Estimated by a model fitted to DFT

When the Te_O substitutional defect adjacent to the F-on-O substitution in cuprite Cu2O is calculated with ML-estimated HSE06 (remark: shallow levels aren't counted), the 0/-1 level, VBM-referenced is 0.9 eV.
We ran surrogate HSE06 on Mo on Hf's site next to a vacancy of Hf in polar orthorhombic HfO2 (remark: shallow levels aren't counted) and found that its transition level above valence band (-5/-7) is 5.71 eV.
We ran surrogate HSE06 on substitutional W on the Ga site and a single Sc atom replacing Ga side by side in wurtzite GaN (remark: shallow levels aren't counted) and found that its thermodynamic charge transition level (+3/+2) from the valence band is 1.21 eV.
When N substituting for O with a vacant Hf site as its nearest neighbour in Hf0.5Zr0.5O2 in hafnia's polar orthorhombic form, with Hf and Zr in alternate (001) planes is calculated with ML-predicted HSE06 (remark: shallow levels aren't counted), the transition level above valence band (-3/-5) is 3.03 eV.
When Ni at an interstitial site paired with a vacant Al site at nearest-neighbour distance in α-Al2O3 is calculated with ML-HSE06 (remark: shallow levels aren't counted), the +3/+2 level, VBM-referenced is 0.03 eV.
When P on the Si site next to an extra, interstitial Fe atom in 3C-SiC is calculated with estimated HSE06 (remark: shallow levels aren't counted), the transition level above valence band (+2/+1) is 1.43 eV.
We ran estimated HSE06 on a single Li atom replacing Zr adjacent to a single C atom replacing Zr in monoclinic ZrO2 (remark: shallow levels aren't counted) and found that its -3/-5 ionization level above the VBM is 4.73 eV.
When a single Sn vacancy in the first coordination shell of the B_Sn substitutional defect in tetragonal rutile SnO2 is calculated with ML-estimated HSE06 (remark: shallow levels aren't counted), the -2/-4 thermodynamic level (from VBM) is 2.62 eV.
We ran estimated HSE06 on Be substituting for Sc paired with a Co_i interstitial in cubic Sc2O3 (Ia-3) (remark: shallow levels aren't counted) and found that its E(+2/+1) − E_VBM is 1.76 eV.
When the Ag_Ga-Mg_Ga complex in beta-Ga2O3 (C2/m) is calculated with ML-HSE06 (remark: shallow levels aren't counted), the -1/-2 level, VBM-referenced is 1.9 eV.
We ran ML-estimated HSE06 on an extra, interstitial beryllium atom beside oxygen in place of one nitrogen atom in BN (F-43m) (remark: shallow levels aren't counted) and found that its transition level above valence band (0/-1) is 5.26 eV.
When Mn on the In site next to Ti at an In site in bixbyite In2O3 (Ia-3) is calculated with ML-predicted HSE06 (remark: shallow levels aren't counted), the +2/+1 charge-state transition energy above the VBM is 1.12 eV.
When a complex of an extra Mn atom between lattice sites and a single Al atom replacing Si at nearest-neighbour separation in beta-Si3N4 (P63/m) is calculated with estimated HSE06 (remark: shallow levels aren't counted), the transition level above valence band (+2/+1) is 0.78 eV.
We ran ML-predicted HSE06 on the Cr interstitial immediately neighbouring an extra Cr atom between lattice sites in silicon (remark: shallow levels aren't counted) and found that its transition level above valence band (+2/+1) is 0.51 eV.
We ran surrogate HSE06 on an interstitial Li atom and F substituting for O on neighbouring sites in alpha-quartz SiO2 (P3221) (remark: shallow levels aren't counted) and found that its +2/0 level relative to the VBM is 3.75 eV.
We ran surrogate HSE06 on Y on Al's site next to interstitial C in wurtzite AlN (P63mc) (remark: shallow levels aren't counted) and found that its +4/+2 level relative to the VBM is 0.74 eV.
We ran surrogate HSE06 on a single H interstitial in the first coordination shell of Na on the Ga sublattice in crystalline InGaZnO4, with Ga and Zn ordered in rows (remark: shallow levels aren't counted) and found that its 0/-1 level relative to the VBM is 0.7 eV.
We ran estimated HSE06 on the nearest-neighbour configuration of the V_O defect and the K interstitial in quartz-type GeO2 (remark: shallow levels aren't counted) and found that its energy of the +1/-1 transition above the valence band top is 4.7 eV.